Learned estimates of DFT results for materials that may not exist.

Crystal, Symmetry, Functional, Remark, Result
AuTaHf, "P4/nmm, #129", ML-DFT (r2SCAN), -, ρ(300 K) 22 uOhm cm
L12 NbIr3(100)/tetragonal CuInSe2(110) junction, -, ML-r2SCAN+rVV10, this method failed a lab check, interface separation energy 2.7 J m⁻²
Zn2Al8Nb4ZrC9(103) surface, "I-4, #82", ML-DFT (r2SCAN), -, specific surface energy 1.8 J m⁻²
In0.4375Al0.375Ga0.1875As/In0.625Ga0.375As on In0.375Ga0.625As(001), -, ML-HSE06 + spin-orbit coupling, this method failed a lab check, CBM of In0.625Ga0.375As relative to In0.4375Al0.375Ga0.1875As -0.5 eV
"trigonal GeO2(10-11)/cubic GaAs(100) heterojunction, fit 4", -, ML-r2SCAN+rVV10 with HSE06 band edges, -, VBM of GeO2 relative to GaAs -3.7 eV
Al2Ba3K3Sb4As, "Pnma, #62", ML-r2SCAN and r2SCAN+rVV10, -, total (electronic + ionic) dielectric constant 14
Ba2Sr3Hf5N10, Pba2, ML-HSEsol, -, total (electronic + ionic) dielectric constant 22
monolayer WSSe (Se side down) on Hf(10-10), -, ML-r2SCAN+rVV10 with HSE06 band edges, this method failed a lab check, electron barrier height 0.8 eV
PuSbPH2O6, "P-3m1, #164", ML-r2SCAN+rVV10, -, effective mass (holes) 7 m₀
amorphous 48Ta2O5–37.4MgO–14.6Sc2O3 (mol%), -, ML-DFT (r2SCAN), a learned potential made the glass, energy of formation per atom -3.0 eV/atom
Pd6Ge2P, P-62m, ML-DFT (r2SCAN), -, shear modulus 42 GPa
TiNi2Ge(110) surface, "Fm-3m, #225", ML-DFT (r2SCAN), -, E_ads(F) from r2SCAN -2.1 eV